Values estimated by a neural network for materials that may not exist (not simulated directly)

Task: estimate the ML-r2SCAN result for SnAl2ZnP4 (I-42m).
Answer: mean lattice thermal conductivity with one isotope of each element at 300 K by the Boltzmann equation in r2SCAN 36 W/(m K)

Task: estimate the ML-r2SCAN result for Cd2K5SbS3O12 (P2/m).
Answer: mean lattice thermal conductivity with one isotope of each element at 300 K by the Boltzmann equation in r2SCAN 0.68 W/(m K)

Task: estimate the ML-r2SCAN+rVV10 with HSE06 band edges result for 1L α-In2Se3 (tetrahedral In down) contacted by Bi(01-12) (remark: this method failed a lab check).
Answer: electron barrier 0.29 eV

Task: estimate the ML-r2SCAN+D3 result for amorphous Sb8Se52Si3Te37 (remark: a learned potential made the glass).
Answer: formation energy 0.01 eV/atom

Task: estimate the ML-HSE06 result for the CeBN2(11-20) surface (R-3c) (from the bulk band edges).
Answer: ionization potential 3.57 eV

Q: What does ML-HSE06 give for CoNiO3 (Fddd)?
A: The electronic permittivity is 8.0.

Q: What does ML-r2SCAN give for the (01-15) surface of Zr6(CN2)C2N3 (P-3m1)?
A: The work function is 2.90 eV.

Q: What does ML-HSE06 give for CsDyMo2O8 (P2/c) (remark: without LO-TO splitting)?
A: The top optical phonon is 981 cm⁻¹.

Task: estimate the ML-r2SCAN+rVV10 result for Im-3m Na(111) on F-43m TiPtSn(110) (remark: this method failed a lab check).
Answer: work of separation 1.31 J/m²

Task: estimate the ML-r2SCAN+rVV10 result for cubic PbS(111) on orthorhombic PtSi(011), fit 3 (remark: this method failed a lab check).
Answer: work of separation 1.04 J/m²

Q: What does ML-r2SCAN+rVV10 with HSE06 band edges give for a cubic VN(100) contact to trigonal HfSe2(0001) (remark: this method failed a lab check)?
A: The electron barrier is 0.11 eV.

Task: estimate the ML-r2SCAN+rVV10 result for amorphous Zr54Al29In17 oxide (remark: a learned potential made the glass).
Answer: Young's modulus 137 GPa